Estimated by a model fitted to DFT

compound; system; functional; result
monoclinic HfO2; Li on Hf's site next to N on O's site; surrogate HSE06; charge-conserving binding energy for Li_Hf(-1) + N_O(+2) → Li_Hf–N_O(+1) 3.67 eV
In0.5Ga0.5As, with In and Ga in alternate (001) planes (the real alloy is mostly random); complex of iron on the indium site and silicon at a gallium site; surrogate HSE06; complex binding energy with E_F at the valence band's top 0.02 eV